Estimated by a model fitted to DFT

ML-r²SCAN+rVV10 run on ScAlN2(010) [wurtzite (10-10)] with a NbSi2(10-10) overlayer (remark: this method failed a lab check: work of separation) finished: work of separation = 3 J/m²
ML-r²SCAN+rVV10 run on Pm-3m FeNi3(110) on R-3m Ge4As2Te7(0001) (remark: this method failed a lab check: work of separation) finished: work of separation = 1.9 J/m²